Machine-learning estimates, not calculations

crystal  theory  remark  interfacial work of separation [J m⁻²]
NiSb$_2$(010) [Pnnm]/Zr$_3$GeO$_8$(101) [I$\bar{4}$2m]  ML-estimated r²SCAN+rVV10  this method failed a lab check: work of separation  0.72
YScO$_3$(100) [Pnma]/ThNiSn(110) [F$\bar{4}$3m]  ML-estimated r²SCAN+rVV10  -  1.38
P63/mmc Be(0001) on R-3m Ba2NF(01-12)  ML-estimated r²SCAN+rVV10  this method failed a lab check: work of separation  0.84
Ta$_2$N(10$\bar{1}$0) [P$\bar{3}$1m]/AgScO$_2$(01$\bar{1}$2) [R$\bar{3}$m]  ML-estimated r²SCAN+rVV10  this method failed a lab check: work of separation  2.53
NbSe$_2$(0001) [P6$_3$/mmc]/ZrSiS(001) [P4/nmm]  ML-estimated r²SCAN+rVV10  -  0.34
NiSi$_2$(110) [Fm$\bar{3}$m]/VIr$_3$(111) [Pm$\bar{3}$m]  ML-estimated r²SCAN+rVV10  -  4.19
Cmcm SrSn(001) on Fddd TiGe2(111)  ML-estimated r²SCAN+rVV10  -  1.27
Zr(0001) on MgSiN$_2$(100)  ML-estimated r²SCAN+rVV10  this method failed its lab check  2.75
InSbS$_3$(001) [Pnma]/CuSbS$_2$(001) [Pnma]  ML-estimated r²SCAN+rVV10  -  0.35
Fm-3m Fe3Si(110) on Pna21 ZnGeN2(100)  ML-estimated r²SCAN+rVV10  this method failed a lab check: work of separation  2.33
Pbcn V2C(111) on Fm-3m LaSb(100)  ML-estimated r²SCAN+rVV10  -  2.07
Pnma MoGe2(100) on Fm-3m Li2Te(110)  ML-estimated r²SCAN+rVV10  this method failed a lab check: work of separation  0.71
P4/nmm PaAs2(001) on P4/nmm TaMoN(001)  ML-estimated r²SCAN+rVV10  -  1.15
P6/mmm VB2(10-11) on Fm-3m Ni(110)  ML-estimated r²SCAN+rVV10  -  4.02
TeO$_3$(01$\bar{1}$2) [R$\bar{3}$c]/AlGaN$_2$(010) [Pmc2$_1$] [wurtzite (10-10)]  ML-estimated r²SCAN+rVV10  -  1.91
IrO$_2$(100) [P4$_2$/mnm]/MgAu(111) [Pm$\bar{3}$m]  ML-estimated r²SCAN+rVV10  -  2.73